ML estimates for known or invented materials (not calculations)

We ran ML-HSE06 on Cs2Hg2USe5 (cesium mercury uranium selenide) [No. 13] and found that its estimated band gap is 2.1 eV.
We ran ML-HSE06 on K3TaTe4 (potassium tantalum telluride) [No. 36] and found that its estimated band gap is 1.9 eV.
When Nb6V3P3Se4 [No. 51] is calculated with ML-HSE06, the estimated band gap is 0.0 eV.
We ran ML-HSE06 on CaAl2ZrP4 [Pc] and found that its estimated band gap is 1.0 eV.
We ran ML-G0W0 with spin-orbit coupling on K2Au3S2I [No. 166] and found that its estimated band gap is 3.3 eV.
We ran ML-HSE06 on Tl2ZnMnF6 (thallium zinc manganese fluoride) [No. 225] and found that its estimated band gap is 4.3 eV.
We ran ML-HSE06 on Al3Zn4PS5Br4 [Pbcm] and found that its estimated band gap is 3.6 eV.
We ran an ML model of an optimally tuned hybrid with spin-orbit coupling on Cu3SbS3 [No. 198] and found that its estimated band gap is 2.1 eV.